Estimated by a model fitted to DFT

Crystal & Functional & Remark & Interfacial work of separation [J m-2] \\
\hline
I4/mmm NbPd3(101) on C2/c Nb2O5(100) & surrogate r2SCAN+rVV10 & this method failed a lab check: work of separation & 2.75 \\
tetragonal titanium hydride (101) on top of fcc platinum (110) & surrogate r2SCAN+rVV10 & - & 4.14 \\
rhodium (111) on molybdenum disilicide-structured tungsten disilicide (110) & surrogate r2SCAN+rVV10 & this method has passed no lab check, and failed one on pairs that react & 4.92 \\
rock-salt gadolinium antimonide (100) on top of cubic V$_3$Ge (100) & surrogate r2SCAN+rVV10 & - & 2.38 \\
I-4 Ti3Ge(101) on P63/mmc Ru(10-11) & surrogate r2SCAN+rVV10 & - & 5.11 \\
Fm-3m NiSi2(111) on Pm-3n Cr3Si(111) & surrogate r2SCAN+rVV10 & - & 4.82 \\
Ni(001) on PtCoO2(11−20) (delafossite structure) & surrogate r2SCAN+rVV10 & this method has passed no lab check, and failed one on pairs that react & 3.15 \\
cubic yttrium monoselenide (100) on top of orthorhombic Nb$_5$B$_6$ (010) & surrogate r2SCAN+rVV10 & - & 2.06 \\
hexagonal ruthenium (10-11) on top of orthorhombic AlGaN$_2$ (010) [wurtzite (10-10)] & surrogate r2SCAN+rVV10 & this method failed a lab check: work of separation & 2.96 \\
F-43m AlP(110) on Fm-3m Li3Sb(110) & surrogate r2SCAN+rVV10 & - & 0.88 \\
trigonal tantalum hemicarbide (10-10) on top of rock-salt cadmium oxide (100) & surrogate r2SCAN+rVV10 & this method failed a lab check: work of separation & 3.41 \\
Fm-3m Ca(111) on F-43m AlAs(100) & surrogate r2SCAN+rVV10 & this method failed a lab check: work of separation & 1.88 \\
orthorhombic TaNi$_3$ (001) on top of monoclinic lanthanum niobate (110) & surrogate r2SCAN+rVV10 & this method failed a lab check: work of separation & 1.17 \\
cubic cadmium selenide (111)A on top of antifluorite lithium oxide (111) & surrogate r2SCAN+rVV10 & - & 0.38 \\
CsCl-type TmTl (110) on top of tetragonal strontium molybdate (001) & surrogate r2SCAN+rVV10 & this method failed a lab check: work of separation & 1.38 \\
orthorhombic zinc monoantimonide (010) on top of rock-salt nickel oxide (100) & surrogate r2SCAN+rVV10 & - & 0.66 \\